Throughout this document, values are a machine-learned model's estimates of what the named functional would produce, not calculations or measurements. Some random noise has been added.

Going by ML-estimated DFT-r2SCAN, the interface segregation energy for a substitutional phosphorus atom placed at the Ca-on-SiGe(001) interface (remark: an idealized interface) should be -0.7 eV.
In this work, the dopant segregation energy for an extra nitrogen atom between lattice sites located at the Si(111)/Yb boundary (remark: an idealized interface) at the ML-estimated DFT-r2SCAN level is -2.36 eV.
The predicted interfacial dopant segregation energy for tellurium on the Si sublattice where Ta0.8B0.2O2.3 meets Si3Ge(001) (remark: an idealized interface; a learned potential made the glass), using ML-estimated DFT-r2SCAN, is -1.3 eV.
System: boron occupying one Si site at the buried interface of Ni5Ga3-covered Si(111) (remark: an idealized interface); functional: ML-estimated DFT-r2SCAN; segregation energy (energy change on moving the dopant from inside the semiconductor to its most stable interface site): about -0.6 eV.
Property: interfacial dopant segregation energy; system: one iron atom in an interstitial position at the buried interface of Ni3Ge-covered SiGe(001) (remark: an idealized interface); ML-estimated DFT-r2SCAN value: -2.2 eV.
For the Y5Ge3/Si(111) heterointerface hosting an interstitial sodium atom (remark: an idealized interface), the interfacial segregation energy at the ML-estimated DFT-r2SCAN level of theory is -1.14 eV.
This section concerns a single selenium atom replacing Si placed at the Mo (bcc)-on-Si(110) interface (remark: an idealized interface), whose segregation energy (negative when the best interface site is more stable than a site inside the semiconductor) in ML-estimated DFT-r2SCAN is -2.0 eV.
System: one platinum atom in an interstitial position located at the Ge(110)/Ti5Si3 boundary (remark: an idealized interface); functional: ML-estimated DFT-r2SCAN; segregation energy (dopant energy at the best interface site minus that inside the semiconductor): -2.4 eV.
The ML-estimated DFT-r2SCAN data give the bulk-to-interface segregation energy for a single hafnium interstitial at the interface of Lu3Si5 on Ge(001) (remark: an idealized interface) as about -3.1 eV.
Checked the ML-estimated DFT-r2SCAN segregation energy (best interface site versus semiconductor bulk, negative values favour pile-up) for a single nitrogen interstitial at the Pd (fcc)/Si(110) interface (remark: an idealized interface) and got -1.2 eV.
